Estimates, from a fitted model

Each compound, then its ML-estimated band gap [electron volts]
Mn6O21W5 is 2.82
RbGaSe2 is 2.71
sodium lanthanum oxide is 5.24
Tl2In3CuSe6 is 1.34
Cs8K3Ce3Nb2F30 is 3.70
Cu2CdEu0.99Ca0.01S4 is 1.56
Gd6CoC3SeCl7 is 1.57
NaGaS2 is 3.55
CsNa2N [Fm-3m, #225] is 1.04
Eu3BiS4O6 is 1.50
Pb0.53Sn0.47S [Pnma, #62] is 1.14
CdYSi4N7 is 4.34
Sb2Se1.23S1.77 is 1.40
Fe0.71Ba0.29PS [Pbca, #61] is 0.54
SnSe1.8S0.2 is 1.24
Rb2Zn3Te4 [Ibam] is 2.62
CrCoPbS2O11 is 2.21
SmDyS3 is 2.19
Rb4Tl9(SbS3)4 is 1.96
Na2P2PdSe6 is 1.76
Sr0.8Ba0.2Li2Nb2O7 is 3.41
Sn0.41Ge0.59Se is 0.96
Dy0.4Nd0.6PO4 is 7.56
BaSiP2 is 1.85